ML-r²SCAN+rVV10 and r²SCAN gives tetragonal Ba2Ca2As2Se [I4/mmm] a mean energy of the longitudinal polar phonons of 15.3 meV. ML-r²SCAN+rVV10 and r²SCAN gives triclinic LiTa2CdGaCo2As2 [P-1] a mean energy of the longitudinal polar phonons of 28.6 meV. ML-r²SCAN gives triclinic Ba3CaSb2O9 [P-1] a mean energy of the longitudinal polar phonons of 46.1 meV. ML-r²SCAN+rVV10 and r²SCAN gives hexagonal Rb13Ge6P9 [P63/mmc] a mean energy of the longitudinal polar phonons of 18.2 meV. ML-r²SCAN gives orthorhombic ZnCS3 [Pnma] a mean energy of the longitudinal polar phonons of 29.1 meV. ML-r²SCAN predicts that monoclinic MgMn4B2S8 [Cm] has a mean energy of the longitudinal polar phonons of 36.7 meV. ML-r²SCAN predicts that triclinic Ge2Bi3PSe2S6 [P1] has a mean energy of the longitudinal polar phonons of 20.7 meV. ML-r²SCAN gives Ca2Pt3O8 [R-3m] a mean energy of the longitudinal polar phonons of 61.1 meV. ML-r²SCAN+rVV10 and r²SCAN gives monoclinic KSr2LaS4 (potassium strontium lanthanum sulfide) [P2/m] a mean energy of the longitudinal polar phonons of 34.1 meV. ML-r²SCAN predicts that orthorhombic BaCdV2O7 (barium cadmium vanadium oxide) [Pnma] has a mean energy of the longitudinal polar phonons of 38.2 meV. ML-r²SCAN predicts that orthorhombic Ba2ZnAs2 (barium zinc arsenide) [Ibam] has a mean energy of the longitudinal polar phonons of 21.3 meV. ML-r²SCAN predicts that Cs3VO(CO3)(O2)2 [Cm] has a mean energy of the longitudinal polar phonons of 23.6 meV. ML-r²SCAN predicts that BaTi4(PO4)6 [R-3] has a mean energy of the longitudinal polar phonons of 76.0 meV. ML-r²SCAN+rVV10 and r²SCAN gives Cu2ZrTeO2 [Imm2] a mean energy of the longitudinal polar phonons of 39.8 meV. ML-r²SCAN+rVV10 and r²SCAN predicts that tetragonal CsZrCdAuS4 [P42/mmc] has a mean energy of the longitudinal polar phonons of 22.1 meV. ML-r²SCAN predicts that orthorhombic CaBeS2 (calcium beryllium sulfide) [Pmc21] has a mean energy of the longitudinal polar phonons of 46.0 meV. ML-r²SCAN predicts that rhombohedral BiAu3F12 (bismuth gold fluoride) [R-3c] has a mean energy of the longitudinal polar phonons of 29.9 meV. ML-r²SCAN+rVV10 and r²SCAN gives Sr2Ca2SbAsO [P4/mmm] a mean energy of the longitudinal polar phonons of 28.8 meV. ML-r²SCAN gives tetragonal SrZn2F6 (strontium zinc fluoride) [P42/mnm] a mean energy of the longitudinal polar phonons of 44.8 meV. ML-r²SCAN predicts that trigonal ordered AgIn0.5Al0.5O2 [P312] has a mean energy of the longitudinal polar phonons of 62.9 meV. ML-r²SCAN predicts that orthorhombic GaNbO4 (gallium niobium oxide) [Pnc2] has a mean energy of the longitudinal polar phonons of 77.8 meV. ML-r²SCAN predicts that monoclinic Ga2(CN2)3 [P21/m] has a mean energy of the longitudinal polar phonons of 63.1 meV. ML-r²SCAN+rVV10 and r²SCAN gives MgZnCd2Se4 [Pna21] a mean energy of the longitudinal polar phonons of 28.4 meV. ML-r²SCAN+rVV10 and r²SCAN predicts that tetragonal MgZnGeSe4 [P-4m2] has a mean energy of the longitudinal polar phonons of 30.4 meV. ML-r²SCAN gives trigonal CaMg2P2 (calcium magnesium phosphide) [P-3m1] a mean energy of the longitudinal polar phonons of 42.8 meV. ML-r²SCAN+rVV10 and r²SCAN predicts that hexagonal ordered Hg0.5Mg0.5S [P-62m] has a mean energy of the longitudinal polar phonons of 30.1 meV. ML-r²SCAN gives cubic Dy2MgSe4 (dysprosium magnesium selenide) [Fm-3m] a mean energy of the longitudinal polar phonons of 27.7 meV. ML-r²SCAN gives trigonal Sr2(CN2)F2 [P-3m1] a mean energy of the longitudinal polar phonons of 47.1 meV. ML-r²SCAN gives Mg2SiO4 [Pnma] a mean energy of the longitudinal polar phonons of 85.1 meV. ML-r²SCAN gives Na3Sc(PO4)2 [C2/m] a mean energy of the longitudinal polar phonons of 57.2 meV. ML-r²SCAN gives monoclinic FeVO4 (iron vanadium oxide) [C2/m] a mean energy of the longitudinal polar phonons of 76.6 meV. ML-r²SCAN gives Lu2Pb2O7 [Fd-3m] a mean energy of the longitudinal polar phonons of 50.0 meV.